{"formula": "trigonal KBaAu2Sb2 (potassium barium gold antimonide)", "sg": "P-3m1", "xc": "ML-DFT (r2SCAN)", "estimated band gap [eV]": 0.0}
{"formula": "monoclinic SrZn3O4 (strontium zinc oxide)", "sg": "Cm", "case": "zinc monovacancy (VZn), in the growth that favours it most", "xc": "ML-r2SCAN with HSE06 band edges", "remark": "further charges may be stable", "formation energy with Fermi level in mid gap [eV]": 2.9}
{"formula": "rhombohedral Sc-Mg-Pt-Ga compound Sc2MgPt4Ga", "sg": "R-3m", "xc": "ML-DFT (r2SCAN)", "bulk modulus [GPa]": 152}
{"formula": "VPt2Be", "sg": "P4/mmm", "case": "(110) surface", "xc": "ML-DFT (r2SCAN)", "work function [eV]": 4.8}
{"formula": "KTiTeI2Br", "sg": "P-1", "xc": "ML-r2SCAN and r2SCAN+rVV10", "static dielectric constant": 10}
{"formula": "TlAg2AlS4", "sg": "P2/c", "xc": "ML-r2SCAN+rVV10", "hole mass [m_e]": 0.9}
{"formula": "amorphous Cu56Mo36Pt8", "xc": "ML-DFT (r2SCAN)", "remark": "a learned potential made the glass", "formation energy [eV/atom]": 0.2}
{"formula": "KAsS2", "sg": "Cc", "xc": "ML-DFT (r2SCAN)", "shear modulus [GPa]": 7}
{"formula": "MgBeZn2S4", "sg": "I-42m", "xc": "ML-GW (G0W0@HSE06)", "estimated band gap [eV]": 5.0}
{"formula": "monoclinic MnCd2Hg8Te3Se8", "sg": "Cc", "case": "interstitial cadmium (Cd_{i})", "xc": "an ML model of the study of a defect (r2SCAN+rVV10, against HSE06's band edges)", "remark": "further charges may be stable", "defect's formation energy in mid-gap, under the growth that favours it [eV]": 0.5}
{"formula": "amorphous Te85Ta11Ti4 oxide", "xc": "an ML model of a learned potential", "density [g/cm³]": 4.9}
{"formula": "non-crystalline Ni–B (29 at.% Ni and 71 at.% B, ρ = 1.967 g/cm³)", "xc": "ML-r2SCAN+rVV10", "remark": "a learned potential made the glass", "Young's modulus [GPa]": 187}